ML-r2SCAN with HSE06 band edges gives ZnO(0001) contacted by Nb3Te (remark: this method failed a lab check) an electron barrier height of -0.56 eV.